Values estimated by a neural network for materials that may not exist (not first-principles results).

* CsY₉Mn₄Te₁₀ (I4̄m2): ML-r²SCAN compression modulus 44 GPa
* non-crystalline Si₁₄.₈Al₁₁.₁Y₁₁.₁O₆₃: ML-r²SCAN (remark: a learned potential made the glass) formation energy -3.3 eV per atom
* TiP/Si(111) interface, with Ir segregation: ML-r2SCAN with HSE06 band edges (remark: this method failed a lab check) barrier height Φ_Bn 0.4 eV
* Sn(NH)₂·H₂N (P31c): ML-r²SCAN static dielectric constant 7
* Nb₃Pt (Pm3̄n), (211)-oriented surface: ML-r²SCAN surface energy per unit area 2.5 J/m2
* Mg3Cr2CdN6 (Cmc21): ML-HSE06 predicted electronic band gap 1.3 eV
* Cd2Ge3Te2As5Se3 (Cm): ML-r²SCAN electronic part of the relative permittivity at the r²SCAN level 11
* Ba₃HfSe₅ (P3m1), (0001)-oriented surface: ML-r²SCAN ionization potential (IP) 4.8 eV
* NbIr on InAlP2(110): ML-r²SCAN areal energy density of the interface 0.7 J/m2
* Cu3PS4 (Pmn21), interstitial S: ML-HSE06 (remark: further charges may be stable) acceptor ionization energy (0/−1) 1.4 eV
* Rh (Fm3̄m), dilute solid solution of magnesium: ML-r²SCAN ΔH_sol (elemental solute reference) -0.8 eV
* non-crystalline Si₂₂.₃La₉.₁Sr₅.₁O₆₃.₄: ML-r²SCAN (remark: a learned potential made the glass) formation energy -3.2 eV per atom